Estimates, from a fitted model

Columns: ML-estimated energy gap [electron-volts]; ML-estimated Debye temperature [K]; ML-estimated incompressibility [GPa]
cesium indium oxide (CsInO2): 3.49 249 64
As2Pb: 0.48 180 43.7
Pr0.25Sm0.75MnO3: 1.27 451 155
Rb2VAgS3.8Se0.2: 1.75 177 19.8
As6Ba5Sn2: 0.46 212 39.9
Cs2AgBiBr1.6I4.4: 1.99 120 19.4
AgAsTa2S4: 0.76 226 87
TmVN0.08O3.92: 3.49 414 140
cesium molybdenum sulfide (Cs0.01Mo0.99S2): 1.83 300 52
Sr3B2Sb4: 0.99 205 35.0
GeS0.04O1.96: 4.67 446 75
CsSrZn2ReF14: 3.59 234 26.3
calcium lutetium cobalt oxide (Ca2Lu2Co4O11): 1.16 463 173
NaInSe0.88S1.12: 2.62 260 45.5
cesium tin mercury sulfide (Cs2Sn2Hg3S8): 2.60 147 20.0
Ni0.9696Ag0.0404Se (P4/nmm): 0.25 272 89
KMnP3O9: 5.73 412 45.3
praseodymium tungsten oxide (Pr3WO7): 2.35 378 122
Cs3Mo2Cl0.18Br8.82: 2.41 132 13.7
Sm3Cd3N5: 1.39 340 121
SrTb2V6O19: 2.72 374 82
BrFeSe: 1.42 178 20.8
Sb1.99Ni0.01S3 (No. 62): 1.69 216 27.5
NdAl3Sb4O12: 3.76 357 65